radium cobalt oxide (Ra$_{3}$Co$_{2}$O$_{7}$) [P2/c] by ML-DFT-r2SCAN => ε$_{s}$ 20.2
La5Y5O16 [P2/c] by ML-r2SCAN+U => predicted electronic band gap 3.95 eV
amorphous Ge14Ga11Se43Te32 by ML-r2SCAN+rVV10 (remark: a learned potential made the glass) => ΔE$_{f}$ -0.18 eV per atom
Mg$_{3}$SSe$_{2}$ [Cc], $\mathrm{Cl_{Se}}$ center by ML-DFT-HSE06 (remark: further charges may be stable) => charge-state transition level (0/−1) referenced to the VBM 3.82 eV
Br$_{2}$Sc$_{2}$Si (0001) surface [P$\bar{3}$m1] by ML-RPBE => energy of adsorption of CH$_{3}$ (GGA-RPBE) 1.48 eV
calcium tin oxide (Ca$_{2}$SnO$_{4}$) [Cmce], temp. 300 K by ML-DFT-r2SCAN => isotopically pure κ$_{ph}$ 6.3 W/mK
BaGa$_{2}$Ge$_{2}$O$_{8}$ [P2$_{1}$/c], $\mathrm{K_{Ba}}$ center by ML-DFT-HSE06 (remark: further charges may be stable) => charge-state transition level (0/−1) referenced to the VBM 0.78 eV
As$_{11}$Si$_{15}$ [P2/m], $\mathrm{V_{As}}$ center, at the chemical potential limit most favorable to the defect by ML-r2SCAN with HSE06 band edges (remark: further charges may be stable) => E$_{form}$ (E$_{F}$ at midgap) 2.29 eV